ML-r2SCAN with HSE06's shift gives a-Ti–As–Te–Se (14 at.% Ti, 32 at.% As, 27 at.% Te and 27 at.% Se) (remark: a learned potential made the glass; this method failed a lab check) a predicted Tauc gap of 1.07 eV.
ML-r2SCAN with HSE06's shift predicts that a-Zr₀.₅₅La₀.₄₅Ox (remark: a learned potential made the glass; this method failed a lab check) has a predicted Tauc gap of 5.21 eV.
ML-r2SCAN with HSE06's shift predicts that amorphous silicon hafnium magnesium oxynitride (Si₀.₄₉Hf₀.₃₃Mg₀.₁₈O₁.₀₆₇N₀.₅₀₂) (remark: a learned potential made the glass; this method failed a lab check) has a predicted Tauc gap of 4.39 eV.
ML-r2SCAN with HSE06's shift predicts that amorphous gallium oxynitride (GaO₁.₁₁N₀.₂₆) (remark: a learned potential made the glass; this method failed a lab check) has a predicted Tauc gap of 2.99 eV.
ML-r2SCAN with HSE06's shift gives a-TaPbOx (Ta:Pb = 92:8) (remark: a learned potential made the glass; this method failed a lab check) a predicted Tauc gap of 4.54 eV.
ML-r2SCAN with HSE06's shift gives a-Ta₀.₄₉Zr₀.₃₇La₀.₁₄Ox (remark: a learned potential made the glass; this method failed a lab check) a predicted Tauc gap of 4.87 eV.
ML-r2SCAN with HSE06's shift gives a-Ti–Te–Se (46 at.% Ti, 27 at.% Te and 27 at.% Se) (remark: a learned potential made the glass; this method failed a lab check) a predicted Tauc gap of 1.83 eV.
ML-r2SCAN with HSE06's shift gives a-Ba₀.₃₈Si₀.₂₆W₀.₂₅Mg₀.₁₁Ox (remark: a learned potential made the glass; this method failed a lab check) a predicted Tauc gap of 4.79 eV.
ML-r2SCAN with HSE06's shift predicts that a-Ge–Sb–Te–Se (35 at.% Ge, 27 at.% Sb, 17 at.% Te and 21 at.% Se) (remark: a learned potential made the glass; this method failed a lab check) has a predicted Tauc gap of 0.42 eV.
ML-r2SCAN with HSE06's shift predicts that a-Ga–Ge–Se (7 at.% Ga, 33 at.% Ge and 60 at.% Se) (remark: a learned potential made the glass; this method failed a lab check) has a predicted Tauc gap of 1.37 eV.
ML-r2SCAN with HSE06's shift gives amorphous La49Fe39Ba12 oxynitride with 57% N (remark: a learned potential made the glass; this method failed a lab check) a predicted Tauc gap of 2.84 eV.
ML-r2SCAN with HSE06's shift gives amorphous Ti44Al39Co17 oxide (remark: a learned potential made the glass; this method failed a lab check) a predicted Tauc gap of 4.10 eV.
ML-r2SCAN with HSE06's shift gives amorphous silicon lanthanum calcium oxynitride (Si₀.₇₂La₀.₂₁Ca₀.₀₇O₁.₁₁₁N₀.₄₇₆) (remark: a learned potential made the glass; this method failed a lab check) a predicted Tauc gap of 5.04 eV.
ML-r2SCAN with HSE06's shift predicts that a-Si–Te (72 at.% Si and 28 at.% Te) (remark: a learned potential made the glass; this method failed a lab check) has a predicted Tauc gap of 1.04 eV.
ML-r2SCAN with HSE06's shift predicts that amorphous Si63La27Fe10 oxide (remark: a learned potential made the glass; this method failed a lab check) has a predicted Tauc gap of 5.38 eV.
ML-r2SCAN with HSE06's shift gives amorphous Ge17As14Se69 (remark: a learned potential made the glass; this method failed a lab check) a predicted Tauc gap of 1.74 eV.
ML-r2SCAN with HSE06's shift gives amorphous Zr60Si37Nb3 oxide (remark: a learned potential made the glass; this method failed a lab check) a predicted Tauc gap of 5.11 eV.
ML-r2SCAN with HSE06's shift gives a-SiGeBOx (Si:Ge:B = 76:20:4) (remark: a learned potential made the glass; this method failed a lab check) a predicted Tauc gap of 6.23 eV.
ML-r2SCAN with HSE06's shift predicts that amorphous Si38Ti33Ta29 oxide (remark: a learned potential made the glass; this method failed a lab check) has a predicted Tauc gap of 4.51 eV.
ML-r2SCAN with HSE06's shift gives amorphous Si80Y15Zr5 oxynitride with 68% N (remark: a learned potential made the glass; this method failed a lab check) a predicted Tauc gap of 3.91 eV.
ML-r2SCAN with HSE06's shift predicts that amorphous Hf38Al28Ta21Cu13 oxide (remark: a learned potential made the glass; this method failed a lab check) has a predicted Tauc gap of 4.60 eV.
ML-r2SCAN with HSE06's shift gives a-Si₀.₅₃P₀.₃₂Ti₀.₁₁B₀.₀₄Ox (remark: a learned potential made the glass; this method failed a lab check) a predicted Tauc gap of 4.58 eV.
ML-r2SCAN with HSE06's shift gives a-Ta₀.₄₃Nb₀.₃₅Zr₀.₂₂Ox (remark: a learned potential made the glass; this method failed a lab check) a predicted Tauc gap of 4.38 eV.
ML-r2SCAN with HSE06's shift predicts that amorphous Al87Na13 oxide (remark: a learned potential made the glass; this method failed a lab check) has a predicted Tauc gap of 5.35 eV.
ML-r2SCAN with HSE06's shift gives a-KYOx (K:Y = 96:4) (remark: a learned potential made the glass; this method failed a lab check) a predicted Tauc gap of 2.70 eV.
ML-r2SCAN with HSE06's shift gives a-Hf₀.₇₁Sr₀.₂₅Ti₀.₀₄Ox (remark: a learned potential made the glass; this method failed a lab check) a predicted Tauc gap of 4.92 eV.
ML-r2SCAN with HSE06's shift predicts that a-SiZrOx (Si:Zr = 72:28) (remark: a learned potential made the glass; this method failed a lab check) has a predicted Tauc gap of 5.91 eV.
ML-r2SCAN with HSE06's shift predicts that a-Zr–Sb–Se (8 at.% Zr, 37 at.% Sb and 55 at.% Se) (remark: a learned potential made the glass; this method failed a lab check) has a predicted Tauc gap of 1.34 eV.
ML-r2SCAN with HSE06's shift predicts that a-Si–Sb–Se (40 at.% Si, 34 at.% Sb and 26 at.% Se) (remark: a learned potential made the glass; this method failed a lab check) has a predicted Tauc gap of 0.71 eV.
ML-r2SCAN with HSE06's shift predicts that a-Ti₀.₅₉Zr₀.₂₃La₀.₁₈Ox (remark: a learned potential made the glass; this method failed a lab check) has a predicted Tauc gap of 4.27 eV.
ML-r2SCAN with HSE06's shift gives a-TiTaOx (Ti:Ta = 80:20) (remark: a learned potential made the glass; this method failed a lab check) a predicted Tauc gap of 4.08 eV.
ML-r2SCAN with HSE06's shift predicts that amorphous As21Sb3S57Se19 (remark: a learned potential made the glass; this method failed a lab check) has a predicted Tauc gap of 1.87 eV.